Estimates, from a fitted model

For each compound: ML-estimated lattice parameter a [ångströms]; ML-estimated Young's modulus [GPa]; ML-estimated Debye temperature Θ_D [K]
Mg0.99Li0.01 (P63/mmc, hexagonal) is 3.606 45.1 398
TbCr2Ge2 (I4/mmm, tetragonal) is 4.028 122 320
YbCuPb (P63mc) is 4.774 79 199
NaCl0.96H0.04 (Fm-3m) is 5.817 34.6 312
CsTiS2 (R-3m, rhombohedral) is 4.081 59 229
K0.25Na0.75MgAs (F-43m, cubic) is 5.080 55 331
LiCl0.8I0.2 (P63mc) is 5.722 24.2 250
Y3Sn4Au3 (I-43d, cubic) is 8.76 112 251
Ni(GaH4)2 (P-3m1, trigonal) is 5.801 25.0 277
Sm2B5Br21 (P41212, tetragonal) is 9.99 13.9 125
SrBaPF (P4/nmm, tetragonal) is 4.589 59 262
ClI0.02H0.98 (Fm-3m) is 7.66 8.3 168
CsSnCl0.33Br2.67 (Pm-3m, cubic) is 5.677 24.2 140
ZrCl0.5Br0.5O0.43 (R-3m, rhombohedral) is 4.218 71 247
Al6Mg(SiO7)2 (P63, hexagonal) is 8.28 247 838
K5NaS4Br2O12 (P4/mnc, tetragonal) is 8.11 30.6 271